Machine-learning estimates, not calculations

Q: What does surrogate r²SCAN+rVV10 give for R-3m NaLuS2(10-14) on Pnma GdGaO3(001)?
A: The work of separation is 1.09 J/m².

Q: What does surrogate r²SCAN+rVV10 give for hexagonal Ru (10-11) on top of hexagonal YGa2 (0001)?
A: The work of separation is 3.66 J/m².

Q: What does surrogate r²SCAN+rVV10 give for hexagonal Nb2AlC (0001) on top of cubic LaRu2 (111)?
A: The work of separation is 3.17 J/m².

Task: estimate the surrogate r²SCAN+rVV10 result for cubic Rb2TeCl6 (110) on top of cubic GeTe (110).
Answer: work of separation 0.31 J/m²